Values estimated by a neural network for known or invented materials (not calculations):

AgNbO3/CaZrO3 on SrTiO3(001) by an ML model of a dielectric-dependent hybrid + spin-orbit coupling (remark: this method failed a lab check) => valence band step from CaZrO3 to AgNbO3 1.3 eV
junction between NaTa0.25Nb0.75O3 and KTa0.5Nb0.5O3, coherently strained to (001)-oriented K0.5Ag0.5Ta0.75Sb0.25O3 by an ML model of a dielectric-dependent hybrid + spin-orbit coupling (remark: this method failed a lab check) => valence band step from KTa0.5Nb0.5O3 to NaTa0.25Nb0.75O3 0.1 eV
junction between PbHfO3 and PbTiO3, coherently strained to (001)-oriented SrTiO3 by an ML model of a dielectric-dependent hybrid + spin-orbit coupling (remark: this method failed a lab check) => valence band step from PbTiO3 to PbHfO3 -0.2 eV
junction between β-Al0.75In0.5Ga0.75O3 and β-AlIn0.5Ga0.5O3, coherently strained to (001)-oriented β-In0.5Ga1.5O3 by an ML model of a dielectric-dependent hybrid + spin-orbit coupling (remark: this method failed a lab check) => valence band step from β-AlIn0.5Ga0.5O3 to β-Al0.75In0.5Ga0.75O3 0.1 eV